Machine-learning estimates, not calculations

Within ML-estimated DFT (r2SCAN), migration of the Sn_C–V_C pair in 4H-carborundum (+2 charge state) is found to have a migration barrier of 6.98 eV.

Ag diffusing interstitially in polar orthorhombic hafnium dioxide (+2 charge state) was studied in surrogate hybrid DFT (HSE06), where its migration barrier equals 1.74 eV.

Cd migration by the interstitial mechanism in Sc2O3 [Ia-3] (bixbyite, charge +2) was studied in ML-estimated DFT (r2SCAN), where its migration barrier equals 1.27 eV.

Within ML-DFT (r2SCAN), Zn migration by the vacancy mechanism in TiO2 [P42/mnm] (rutile, on Ti's site, paired with a vacancy of Ti, charge -6) is found to have a migration barrier of 1.58 eV.

Within ML-predicted DFT (r2SCAN), N diffusing interstitially in α-quartz germanium oxide (+1 charge state) is found to have a migration barrier of 1.45 eV.

Within ML-predicted hybrid DFT (HSE06), Zr migration by the interstitial mechanism in YOF [R-3m] (rhombohedral, charge +2) is found to have a migration barrier of 2.08 eV.